# Machine-learning estimates for real and hypothetical materials (not simulated directly)

Calculations on a neutral vacancy on the Ca sublattice (VCa) in Ca7Si2NbN9 [Cc, #9] (in the calcium-rich limit) with ML-r²SCAN yield a formation energy without structural relaxation of 6.6 eV.
Calculations on Ag2MgSiTe2Se2 [Fmm2, #42] (temp. 300 K) with ML-r²SCAN+rVV10 yield a phonon thermal diffusivity Dph of 0.46 mm²/s.
With ML-r²SCAN, we obtain for N3Sc3O6(BO3)2 [P-62m, #189] an n-type DOS effective mass of 9.3 m0.
Calculations on CaLu2ScIr4 [I41/a, #88] with ML-r²SCAN yield a ρλ product along the least favorable axis of 15.2 ×10⁻¹⁶ Ω m².
With ML-r²SCAN, we obtain for the (110) surface of Ca2MnAs2 [Cmc21] an estimated Eg(surface) of 1.09 eV.
With ML-r²SCAN shifted to the HSE06 gap, we obtain for K3Ca2TaO6 [C2/m, #12] a photovoltaic efficiency limit of a 0.5 μm film from direct optical transitions of 0.0 %.
Calculations on a substitutional Na impurity at the Cd site (NaCd) in CdZn2Se3 [Fdd2, #43] with ML-r²SCAN, against HSE06's band edges yield an energy separation between the deepest defect level and the nearest band edge of 0.310 eV.
With ML-r²SCAN, we obtain for La6CoReAg2 [R-3, #148] a lowest-energy plasmon of 10.5 eV.
Calculations on WP2O7 [P21, #4] with ML-r²SCAN+U yield a C44 of 43.8 GPa.
Calculations on Gd6PuO12 [R-3, #148] with ML-r²SCAN+U yield a highest spin moment in any atom-centred sphere of 6.79 μ_B.
Calculations on Ca6Pt5Ag [Cmmm, #65] with ML-r²SCAN yield a resistivity–mean free path product (ρλ) of 27.0 ×10⁻¹⁶ Ω m².
With ML-r²SCAN+rVV10, we obtain for the Co (0001)/MoN (10−10) interface (remark: this method failed a lab check) a work of adhesion (capped at twice the metal surface energy) of 3.03 J/m^2.